Machine-learning estimates, not calculations

Crystal; Functional; Remark; Result
Ti(0001) on top of HfC(110); ML-r²SCAN+rVV10; this method has passed no lab check, and failed one on pairs that react; ideal work of separation (W_sep) 5.21 J m⁻²
cubic HfMo2(110)/cubic Sr3SnO(110) junction; ML-r²SCAN+rVV10; -; separation work 1.93 J m⁻²
hexagonal NbSi2(10-10)/orthorhombic AuSn4(110) junction; ML-r²SCAN+rVV10; -; separation work 2.08 J m⁻²
trigonal SiTe2(10-10)/hexagonal Ti(0001) junction; ML-r²SCAN+rVV10; -; separation work 2.79 J m⁻²
Pm-3m Ti3AlN(111) on Pnma Cr3C(010); ML-r²SCAN+rVV10; -; separation work 5.2 J m⁻²
hexagonal TaS2(0001)/cubic Cs(111) junction; ML-r²SCAN+rVV10; -; separation work 1.33 J m⁻²
R-3m RbHoO2(10-14) on P63/mmc WSe2(0001); ML-r²SCAN+rVV10; -; separation work 0.41 J m⁻²
monoclinic Nb2Se(001)/hexagonal SrPd5(10-10) junction; ML-r²SCAN+rVV10; -; separation work 2.3 J m⁻²
hexagonal HfB2(0001)/rhombohedral Ti5Al2C3(0001) junction; ML-r²SCAN+rVV10; -; separation work 8.42 J m⁻²
Pm-3m Ti3AlC(111) on P-6m2 WC(10-11); ML-r²SCAN+rVV10; -; separation work 4.79 J m⁻²
tetragonal Pt2Si(101)/cubic Fe(100) junction; ML-r²SCAN+rVV10; -; separation work 3.31 J m⁻²
cubic LiZn(110)/orthorhombic CaTiO3(100) junction; ML-r²SCAN+rVV10; this method failed a lab check: work of separation; separation work 1.19 J m⁻²
hexagonal TaSi2(10-10)/cubic CaF2(111) junction; ML-r²SCAN+rVV10; this method failed a lab check: work of separation; separation work 0.95 J m⁻²
cubic CoAl(110)/orthorhombic AgCu2PS4(110) junction; ML-r²SCAN+rVV10; this method failed a lab check: work of separation; separation work 1.42 J m⁻²
Au(111) on top of Nb2C(01−12); ML-r²SCAN+rVV10; this method has passed no lab check, and failed one on pairs that react; ideal work of separation (W_sep) 3.27 J m⁻²
cubic HfW2(110)/tetragonal Ti2N(110) junction; ML-r²SCAN+rVV10; -; separation work 4.54 J m⁻²